ML estimates for known or invented materials (not calculations)

We ran ML-DFT-r2SCAN on a dilute Sn solute in scandium (space group #191) and found that its dissolution energy from the elemental solute is -1.77 eV.
We ran ML-DFT-r2SCAN on the (010) surface of intermetallic CoNiRh (space group #44) and found that its vacuum work function is 4.84 eV.